Surrogate-model predictions

Cs₂PtC₂(101̄0) (P3̄m1) covered by Ta₃N₅(001) (Cmcm) by ML-estimated r2SCAN+rVV10 => work of interfacial separation 0.87 J m⁻²
SiO₂(100) (P4₁2₁2) covered by PbS(100) (Fm3̄m) by ML-estimated r2SCAN+rVV10 => work of interfacial separation 1.74 J m⁻²
ZnF₂(110) (P4₂/mnm) covered by NdTe(100) (Fm3̄m) by ML-estimated r2SCAN+rVV10 (remark: this method failed a lab check: work of separation) => work of interfacial separation 1.08 J m⁻²
SrSb₂O₆(101̄1) (P3̄1m) covered by Pd₇Se₄(010) (P2₁2₁2) by ML-estimated r2SCAN+rVV10 (remark: this method failed a lab check: work of separation) => work of interfacial separation 0.93 J m⁻²
Pnnm Pd2B(101) on P-62m TaN(10-10) by ML-estimated r2SCAN+rVV10 => work of interfacial separation 3.95 J m⁻²
P-4m2 InGaP2(112) [zincblende (110)] on R-3m KTbS2(10-14) by ML-estimated r2SCAN+rVV10 => work of interfacial separation 0.54 J m⁻²
TiAl(101) on CeO2(110) (fluorite structure) by ML-estimated r2SCAN+rVV10 (remark: this method failed a lab check: a work of adhesion's change between two substrates) => work of separation (WoS) 2.28 J m⁻²
V₃Ge(100) (Pm3̄n) covered by PtSn₂(110) (Fm3̄m) by ML-estimated r2SCAN+rVV10 => work of interfacial separation 2.45 J m⁻²
ZrRh₃(111) (Pm3̄m) covered by HoRh(111) (Pm3̄m) by ML-estimated r2SCAN+rVV10 => work of interfacial separation 3.6 J m⁻²
BaTe(100) (Fm3̄m) covered by RuO₂(110) (P4₂/mnm) by ML-estimated r2SCAN+rVV10 (remark: this method failed a lab check: work of separation) => work of interfacial separation 1.19 J m⁻²
P21/m NbSe3(001) on P4/mmm TiAlN2(001) [rock salt (100)] by ML-estimated r2SCAN+rVV10 => work of interfacial separation 1.48 J m⁻²
TaAs(103) (I4₁md) covered by PtGe(001) (Pnma) by ML-estimated r2SCAN+rVV10 => work of interfacial separation 1.63 J m⁻²
Li₂Te(110) (Fm3̄m) covered by TiSe₂(0001) (P3̄m1) by ML-estimated r2SCAN+rVV10 (remark: this method failed a lab check: work of separation) => work of interfacial separation 0.3 J m⁻²
P-1 In4Sn3O12(001) on Fm-3m Li3Sb(111) by ML-estimated r2SCAN+rVV10 => work of interfacial separation 1.86 J m⁻²
Bi₂SiO₅(110) (Cmc2₁) covered by Ni₃Sn₄(100) (C2/m) by ML-estimated r2SCAN+rVV10 (remark: this method failed a lab check: work of separation) => work of interfacial separation 1.43 J m⁻²
Mo(100) (Im3̄m) covered by VB(001) (Cmcm) by ML-estimated r2SCAN+rVV10 => work of interfacial separation 5.46 J m⁻²